Estimates, from a fitted model

For each compound: ML-estimated average atomic volume [Å³]; ML-estimated hardness [HV]; ML-estimated fusion temperature [kelvin]
OSNF5 14.40 81 207
Tl3Zr2I9 (thallium zirconium iodide) 39.0 73 832
Li2Sb2MoO7 14.52 264 940
Ga1.88Fe0.12Cu3Se6O18 13.58 396 932
TlSr2PrCu2O7 13.76 571 1642
Ti3H3C5O2 9.39 813 1221
Mn3SeO6 12.68 548 1361
Gd0.8624La0.0176Yb0.1Er0.02VO4 13.82 634 1958
KIrF7 (potassium iridium fluoride) 14.99 150 452
NdSbSe 26.5 255 1806
Ho7Ga0.04Co6Sn22.96 intermetallic 21.9 345 1187
SrAl2S4 (strontium aluminum sulfide) 23.3 262 1545
LiHoSi (lithium holmium silicide) 19.57 488 1646
CsAlSO3F3 15.57 295 869
NaAuP4O12 13.50 514 817
orthorhombic Ho4InAsS9 (#41) 21.6 357 1431
Tc2CoH16O8F10 9.60 173 478
Rb2PdC4O4N4 16.88 223 615
C6O2NaIF4 15.06 192 535
V2B6H15S3O 10.56 262 567
LiScP2H7ClO8 11.28 220 703
tetragonal Tl2BeSnS4 (thallium beryllium tin sulfide) (#121) 23.5 145 1025
KNiC2S2O4F 15.95 259 785
Al4Cr2AgGe2 (aluminum chromium silver germanide) 15.64 505 1133